Surrogate-model predictions

At the ML-r2SCAN+rVV10 level, the scheelite-type CaZnF4(101)/trigonal La2O2S(01-11) interface shows a work of separation of 0.9 J/m².
According to ML-r2SCAN+rVV10, the cubic GaAs(110)/tetragonal ZnF2(110) interface has a work of separation of 0.4 J/m².
According to ML-r2SCAN+rVV10, the rhombohedral ScAlCO(10-11)/hexagonal BN(0001) interface has a work of separation of 0.4 J/m².
According to ML-r2SCAN+rVV10, the orthorhombic perovskite BaTiO3(010)/cubic GaP(110) interface has a work of separation of 1.3 J/m².
According to ML-r2SCAN+rVV10, the A15 Nb3Te(110)/TaN(11-20) [P-62m] interface has a work of separation of 4 J/m².
At the ML-r2SCAN+rVV10 level, Pm-3m ScAl3(111) on P-31c Ti3O(0001) shows a work of separation of 3.8 J/m².
At the ML-r2SCAN+rVV10 level, the hexagonal MgB2(10-11)/cubic TiRu(100) interface shows a work of separation of 4.1 J/m².
At the ML-r2SCAN+rVV10 level, the L12-ordered CuAu3(110)/trigonal PtSe2(0001) interface shows a work of separation of 1.1 J/m².
At the ML-r2SCAN+rVV10 level, the C49 ZrSi2(010)/hexagonal Dy(10-11) interface shows a work of separation of 3.3 J/m².
At the ML-r2SCAN+rVV10 level, the rhombohedral HgIn(01-12)/tetragonal Mo5Ge3(110) interface shows a work of separation of 2.2 J/m².
At the ML-r2SCAN+rVV10 level, the α-W(110)/tetragonal Ti5Te4(100) interface shows a work of separation of 1.6 J/m².
According to ML-r2SCAN+rVV10, the NbN(110) (rock salt structure)/Al(001) interface (remark: this method has passed no lab check, and failed one on pairs that react) has a work of separation of 2.9 J/m².
According to ML-r2SCAN+rVV10, the tetragonal NbAs(001)/TiSi2(010) [Cmcm] interface has a work of separation of 5.6 J/m².
At the ML-r2SCAN+rVV10 level, the face-centered cubic Ni(110)/monoclinic MoO2(10-1) interface shows a work of separation of 1.9 J/m².
At the ML-r2SCAN+rVV10 level, the tetragonal Hf2Ge(101)/tetragonal NbRu(110) interface shows a work of separation of 4.5 J/m².
At the ML-r2SCAN+rVV10 level, Fm-3m HfN(100) on Pm-3n Nb3Pt(100) shows a work of separation of 3.3 J/m².
According to ML-r2SCAN+rVV10, the AlB2-type ThNi2(10-11)/monoclinic LaTaO4(001) interface (remark: this method failed a lab check: work of separation) has a work of separation of 1.7 J/m².
At the ML-r2SCAN+rVV10 level, the trigonal Ta2C(0001)/kesterite-type Cu2ZnSnS4(100) interface (remark: this method failed a lab check: work of separation) shows a work of separation of 3 J/m².
According to ML-r2SCAN+rVV10, I41/a HfGeO4(001) on P63mc CdS(11-20) has a work of separation of 0.8 J/m².
According to ML-r2SCAN+rVV10, the cubic Rb2S(111)/cubic RbF(100) interface has a work of separation of 0.2 J/m².
At the ML-r2SCAN+rVV10 level, the tetragonal Pt2Si(101)/cubic SnF3(111) interface (remark: this method failed a lab check: work of separation) shows a work of separation of 0.5 J/m².
At the ML-r2SCAN+rVV10 level, the NaCl-type NdTe(100)/cubic NaCl(100) interface (remark: this method failed a lab check: work of separation) shows a work of separation of 0.2 J/m².
At the ML-r2SCAN+rVV10 level, the orthorhombic LaOS(201)/orthorhombic LaYO3(100) interface shows a work of separation of 1.2 J/m².
According to ML-r2SCAN+rVV10, the face-centered cubic Ag(111)/cubic Laves phase LuIr2(110) interface has a work of separation of 2.7 J/m².